# Values estimated by a neural network for known or invented materials (not simulated directly)

[ML-r2SCAN] tetragonal Sc₅Ge₃ (I4/mcm): resistivity times mean free path = 30.2 ×10⁻¹⁶ Ω m²
[ML-r2SCAN] rhombohedral Ag₆Ga₂TeSe₃ (R3m): resistivity times mean free path = 114 ×10⁻¹⁶ Ω m²
[ML-r2SCAN] orthorhombic Y₂VAg (Pnma): resistivity times mean free path = 44.7 ×10⁻¹⁶ Ω m²
[ML-r2SCAN] Zr7W7C12 (Ibam): resistivity times mean free path = 26.3 ×10⁻¹⁶ Ω m²
[ML-r2SCAN] tetragonal La₁₈Y₄Mg₃Ga₅Pt₂ (P4/mmm): resistivity times mean free path = 32.0 ×10⁻¹⁶ Ω m²
[ML-r2SCAN] orthorhombic Cu₄AgZn₂ (Immm): resistivity times mean free path = 9.5 ×10⁻¹⁶ Ω m²
[ML-r2SCAN] rhombohedral Sc₄Pt₂Si (R3̄m): resistivity times mean free path = 31.4 ×10⁻¹⁶ Ω m²
[ML-r2SCAN] monoclinic Ta₄Nb₃W₄ (C2/m): resistivity times mean free path = 7.6 ×10⁻¹⁶ Ω m²
[ML-r2SCAN] monoclinic Y₄PtSe₂S (P2/m): resistivity times mean free path = 24.4 ×10⁻¹⁶ Ω m²
[ML-r2SCAN] tetragonal CoCu₄Ga₅ (P4/mmm): resistivity times mean free path = 11.8 ×10⁻¹⁶ Ω m²
[ML-r2SCAN] monoclinic La₃ScC₄ (C2/m): resistivity times mean free path = 26.8 ×10⁻¹⁶ Ω m²
[ML-r2SCAN] TiBiS2 (C2/c): resistivity times mean free path = 14.4 ×10⁻¹⁶ Ω m²
[ML-r2SCAN] Sc4PdAl (F-43m): resistivity times mean free path = 37.3 ×10⁻¹⁶ Ω m²
[ML-r2SCAN] rhombohedral Y₂Ag₂Zn₁₅ (R3̄m): resistivity times mean free path = 17.0 ×10⁻¹⁶ Ω m²
[ML-r2SCAN+rVV10] orthorhombic Ba₄Sb (Fdd2): resistivity times mean free path = 231 ×10⁻¹⁶ Ω m²
[ML-r2SCAN] hexagonal ordered ScAl₀.₅Ga₁.₅ (P6₃/mmc): resistivity times mean free path = 16.2 ×10⁻¹⁶ Ω m²